# Estimates from a network trained on simulations for materials that may not exist

ML-r2SCAN predicts that Ca6SnAs3Ir3 (space group R-3m) has a T$_{lum}$ (film thickness 10 nm) of 38.4 %.
ML-HSE06 predicts that Nd$_{2}$Ba$_{7}$K$_{4}$As$_{4}$S$_{7}$ (space group P$\bar{1}$, triclinic) (remark: 4f levels left out) has a predicted E$_{g}$^dir of 1.33 eV.
ML-r²SCAN+rVV10 with HSE06 band edges gives hexagonal Re(0001) on an orthorhombic Rb$_{2}$Se$_{3}$(110) substrate (remark: this method failed a lab check) a Schottky barrier height for holes of 0.65 eV.
ML-r²SCAN shifted to the HSE06 gap predicts that tetragonal BaCaTi₂O₆ (space group P4/mmm) has an optical anisotropy Δn (589 nm) of 0.0038.
ML-r²SCAN+rVV10 with HSE06 band edges gives the $\mathrm{Pm_{Hg}}$ defect in CdHg$_{2}$MgTe$_{4}$ (space group I$\bar{4}$2m, tetragonal) (in the growth limit that most favours this defect) (remark: further charges may be stable) a defect formation energy ΔH$_{D}$,q (q = 0, E$_{F}$ = E$_{V}$) of 1.73 eV.
ML-HSE06 gives Zn$_{4}$HgO$_{5}$ (space group P3m1, trigonal) a net spin moment of 0.000 μB/atom.
ML-r²SCAN+rVV10 shifted to the HSE06 gap predicts that GdK$_{4}$CsSeCl$_{12}$ (space group P1, triclinic) has an optical anisotropy Δn (589 nm) of 0.0224.
ML-r2SCAN predicts that CdPdSm (space group P$\bar{6}$2m, hexagonal) has a T$_{lum}$ (film thickness 10 nm) of 32.7 %.
ML-r2SCAN gives Ni$_{4}$YAs$_{2}$ (space group P4$_{2}$/mnm, tetragonal) a stiffness matrix element C$_{33}$ of 258 GPa.
ML-r2SCAN gives Mg$_{4}$O$_{5}$ (space group P$\bar{3}$m1, trigonal) a net spin moment of 0.000 μB/atom.
ML-r2SCAN predicts that Ni2Ba2B10O17(OH)2 (space group C2) (at 300 K) has a median phonon group velocity (heat-carrying modes) of 3.03 km/s.
ML-r2SCAN predicts that V3In (space group Pmma) has an interband imaginary permittivity ε″ at 1.25 eV of 30.2.
ML-r2SCAN gives MgRh$_{4}$As$_{5}$ (space group P4/mmm, tetragonal) a reflectivity at 650 nm of 52.1 %.
ML-HSE06 gives ReScK$_{2}$O$_{6}$ (space group Fm$\bar{3}$m, cubic) a predicted E$_{g}$^dir of 2.80 eV.
ML-r2SCAN gives CoMn$_{2}$Ti$_{3}$ (space group P4/mmm, tetragonal) a stiffness matrix element C$_{44}$ of 56.2 GPa.
ML-r²SCAN+rVV10 with HSE06 band edges predicts that rhombohedral RbYS$_{2}$(10$\bar{1}$4)/trigonal Te(10$\bar{1}$0) has a CBO (RbYS$_{2}$ − Te) of 1.75 eV.